# Values estimated by a neural network for materials that may not exist

orthorhombic MgBa2Sb2 (Cmc21), for T = 300 K | ML-r2SCAN+rVV10 | isotopically pure lattice thermal conductivity 1.8 W/(m K)
tetragonal SnMgK2O4 (I-42m) | ML-r2SCAN+rVV10 | mean electron mass 0.5 m_e
Re(10-10)/1L α-In2Se3 (octahedral In down) junction | ML-r2SCAN+rVV10 | unrelaxed work of separation 4.6 J/m²
AlB2(10-12) [P6/mmm] on top of CdSe(110) [F-43m], coincidence cell 3 | ML-r2SCAN+rVV10 with HSE06 band edges (remark: this method failed a lab check) | electron barrier -0.2 eV